Surrogate-model predictions for possibly hypothetical materials:

At the ML-r2SCAN with HSE06 band edges level, ScPd on top of AlGaSb2(001) (remark: this method failed a lab check) shows an n-type barrier height of 0.29 eV.
At the ML-r2SCAN with HSE06 band edges level, Ag3Sn on top of 6H-SiC(000-1) (remark: this method failed a lab check) shows an n-type barrier height of 2.40 eV.
At the ML-r2SCAN with HSE06 band edges level, tantalum trialuminide on top of zinc oxide (10-10) (remark: this method failed a lab check) shows an n-type barrier height of -0.38 eV.
At the ML-r2SCAN with HSE06 band edges level, BaGe6 on top of gallium nitride (10-10) (remark: this method failed a lab check) shows an n-type barrier height of 0.73 eV.
At the ML-r2SCAN with HSE06 band edges level, NbB on ZnO(0001) (remark: this method failed a lab check) shows an n-type barrier height of -0.49 eV.
According to ML-r2SCAN with HSE06 band edges, CoZn13 on top of 4H-SiC(000-1) (remark: this method failed a lab check) has an n-type barrier height of 2.45 eV.
According to ML-r2SCAN with HSE06 band edges, PdBi2 on Si(110), with segregated B (remark: this method failed a lab check) has an n-type barrier height of 0.73 eV.
According to ML-r2SCAN with HSE06 band edges, Pt3Te4 on top of silicon(001), with In segregation (remark: this method failed a lab check) has an n-type barrier height of 0.68 eV.
According to ML-r2SCAN with HSE06 band edges, WIr on top of silicon(001), with B segregation (remark: this method failed a lab check) has an n-type barrier height of 0.64 eV.
At the ML-r2SCAN with HSE06 band edges level, PtSn2 on top of diamond(110) (remark: this method failed a lab check) shows an n-type barrier height of 4.11 eV.
According to ML-r2SCAN with HSE06 band edges, Zr2Ga on top of germanium(110) (remark: this method failed a lab check) has an n-type barrier height of 0.51 eV.
According to ML-r2SCAN with HSE06 band edges, NbPd3 on top of Cd2SeTe(001) (remark: this method failed a lab check) has an n-type barrier height of 0.15 eV.
At the ML-r2SCAN with HSE06 band edges level, AuIn2 on ZnTe(110) (remark: this method failed a lab check) shows an n-type barrier height of 1.20 eV.
According to ML-r2SCAN with HSE06 band edges, ZrRh3 on top of gallium nitride (10-10) (remark: this method failed a lab check) has an n-type barrier height of 1.18 eV.
According to ML-r2SCAN with HSE06 band edges, ScNiGa2 on top of c-BN(001) (remark: this method failed a lab check) has an n-type barrier height of 3.13 eV.
According to ML-r2SCAN with HSE06 band edges, gadolinium monosilicide on top of H-terminated diamond(001) (remark: this method failed a lab check; 4f levels left out) has an n-type barrier height of 3.64 eV.